Surrogate-model predictions (not first-principles results).

| Crystal | Symmetry | Method | Birefringence δ |
|---|---|---|---|
| C2O3 | P212121 | ML-r2SCAN and r2SCAN+rVV10 | 0.186 |
| V2MnO7 | R-3, No. 148 | ML-HSE06 | 0.111 |
| GaF3 | P4/nmm | ML-HSE06 | 0.006 |
| RhSbAs | P2_1/c, No. 14 | ML-r2SCAN | 0.374 |